K3(CO3)F (R-3c) by ML-r2SCAN meta-GGA → effective mass of holes 10 m_e
P14H16N6O4 (P21) by ML-r²SCAN+rVV10 → effective mass of holes 2.5 m_e
Ag2BiCl5 (C2/c) by ML-r²SCAN+rVV10 → effective mass of holes 1.9 m_e
LiSrLaO3 (Pnma) by ML-r2SCAN meta-GGA → effective mass of holes 3.1 m_e
H17C6SN6O13 (P-1) by ML-r²SCAN+rVV10 → effective mass of holes 19 m_e
Ba2NdGa11O20 (Cm) by ML-r2SCAN meta-GGA → effective mass of holes 7 m_e
C11H8FBr3O (Pc) by ML-r²SCAN+rVV10 → effective mass of holes 7 m_e
FrCeAgS3 (Cmcm) by ML-r²SCAN+rVV10 → effective mass of holes 1.9 m_e